Estimated by a model fitted to DFT

Cmcm YGe(001) on a Cmcm zirconium monosilicide (010) substrate by ML-r²SCAN+rVV10 => separation work 1.91 J/m²
Fm-3m zirconium nitride (100) on a Fm-3m niobium carbide (100) substrate by ML-r²SCAN+rVV10 => separation work 3.52 J/m²
P-6m2 molybdenum phosphide (0001) on a Pnma NdRhO3(011) substrate by ML-r²SCAN+rVV10 (remark: this method failed a lab check: work of separation) => separation work 3.56 J/m²
Fm-3m LaMg3(111) on Fm-3m ZrN(100) by ML-r²SCAN+rVV10 => separation work 1.74 J/m²
Ir(001) on TaN-ended TaN(0001) (ε-TaN structure) by ML-r²SCAN+rVV10 (remark: this method has passed no lab check, and failed one on pairs that react) => ideal work of separation (W_sep) 3.21 J/m²
P4/nmm ZrS(001) on I4/mcm CuAl2(211) by ML-r²SCAN+rVV10 => separation work 0.99 J/m²
Pm-3m nickel monoaluminide (110) on a P3_121 germanium dioxide (01-11) substrate by ML-r²SCAN+rVV10 (remark: this method failed a lab check: work of separation) => separation work 2.19 J/m²
6H silicon carbide (0001)B on a P6_3mc gallium nitride (0001)A substrate by ML-r²SCAN+rVV10 => separation work 6.28 J/m²